A fitted model's guesses for materials that may not exist (not simulated directly).

Crystal & Theory & Remark & Work of separation per unit area [J/m^2] \\
\hline
Sb$_{2}$S$_{3}$(100) [Pnma] grown on SiC(110) [F$\bar{4}$3m], fit 3 & ML-r2SCAN+rVV10 & this method failed a lab check & 1.30 \\
Ba$_{2}$SnO$_{4}$(001) [I4/mmm] grown on RbLuSe$_{2}$(10$\bar{1}$4) [R$\bar{3}$m] & ML-r2SCAN+rVV10 & this method failed a lab check & 0.76 \\
Co$_{2}$Si(101) [Pnma] grown on Ca$_{2}$GeO$_{4}$(100) [Pnma] & ML-r2SCAN+rVV10 & this method failed a lab check & 1.12 \\
Ba$_{2}$ZrS$_{4}$(001) [I4/mmm] grown on ZnS(110) [F$\bar{4}$3m] & ML-r2SCAN+rVV10 & this method failed a lab check & 0.50 \\
CdS(110) [F$\bar{4}$3m] grown on ZnS(110) [F$\bar{4}$3m], fit 2 & ML-r2SCAN+rVV10 & this method failed a lab check & 0.69 \\
F-43m TbNiSb(110) on Pm-3n Cr3Si(110) & ML-r2SCAN+rVV10 & this method failed a lab check & 3.48 \\
WSi$_{2}$(110) [I4/mmm] grown on Hf$_{3}$AlN(001) [Cmcm] & ML-r2SCAN+rVV10 & this method failed a lab check & 3.76 \\
Ho(10$\bar{1}$0) [P6$_{3}$/mmc] grown on VS$_{2}$(100) [P2$_{1}$] & ML-r2SCAN+rVV10 & this method failed a lab check & 3.37 \\
SiC(110) [F$\bar{4}$3m] grown on KZnF$_{3}$(100) [Pm$\bar{3}$m] & ML-r2SCAN+rVV10 & this method failed a lab check & 2.13 \\
Mg(0001) [P6$_{3}$/mmc] grown on AlGaN$_{2}$(100) [Pmc2$_{1}$] [wurtzite (11-20)] & ML-r2SCAN+rVV10 & this method failed a lab check & 1.70 \\
ScRh$_{3}$(111) [Pm$\bar{3}$m] grown on NbB$_{2}$(10$\bar{1}$1) [P6/mmm] & ML-r2SCAN+rVV10 & this method failed a lab check & 4.11 \\
TbTe(100) [Fm$\bar{3}$m] grown on CdSe(110) [F$\bar{4}$3m] & ML-r2SCAN+rVV10 & this method failed a lab check & 0.79 \\